Formula; Space group; Method; Remark; Result
MnPbRbCl5; C2/c; ML-r2SCAN+U; -; spacing of the two lowest conduction bands in the spin channel of the CBM 0.09 eV
glassy 49.2Bi2O3·20.3Nb2O5·30.5BaO; -; ML-r2SCAN with HSE06's shift; "a learned potential made the glass; this method failed a lab check"; refractive index at a wavelength of 633 nm 2.194
C14F18Br2N2Pd; P-1; ML-r2SCAN+rVV10; -; stiffness coefficient c12 10 GPa
RbLi2VSi9Se2S4; P1; ML-r2SCAN+rVV10 shifted to the HSE06 gap; -; birefringence at 589 nm 0.61
MoTe2(0001) [P63/mmc] with a Rh(110) [Fm-3m] overlayer; -; ML-r2SCAN+rVV10 with HSE06 band edges; this method failed a lab check; p-type Schottky barrier 0.69 eV
AlZn2Ta; Ama2; ML-r2SCAN; -; vm 3.48 km s⁻¹
AlInP2(100) [P-4m2] [zincblende (110)]/Ba2ZrS4(001) [I4/mmm]; -; ML-r2SCAN+rVV10; -; dipole potential step across the interface 1.98 eV
Cu6CrTa; P-6m2; ML-r2SCAN; -; ρλ figure of merit along the worst transport axis 29.1 ×10⁻¹⁶ Ω m²